Calculated results with some random noise added

| compound | space group | case | functional | remark | result |
|---|---|---|---|---|---|
| monoclinic ZrO₂ | P2₁/c | diffusion of Zr-site Ta via Zr vacancies, q = -3 | approximate r²SCAN | - | migration barrier height along [0 0 1] 3.34 eV |
| NiSi2 | Fm-3m | Zn migration by the vacancy mechanism, fluorite-type, on Ni's site, paired with a vacancy of Ni | approximate r²SCAN | In r2SCAN the search met a form with two or more host atoms on other elements' sites, 3.2 eV under the path's top | migration barrier in all three dimensions 3.64 eV |
| Si | Fd-3m | Co migration by the interstitial mechanism, diamond-cubic, charge 0, unpaired electrons: 1 | approximate r²SCAN | - | migration barrier in all three dimensions 0.6 eV |
| AlAs | - | Br hopping between interstitial positions, q = -1 | approximate HSE | - | migration barrier in all three dimensions 0.89 eV |